Surrogate-model predictions

periclase (MgO), one Fe atom in place of a host Mg atom and the S_O substitutional defect side by side; surrogate HSE06 (remark: shallow levels aren't counted); depth of the +1/0 level below the CBM: 3.16 eV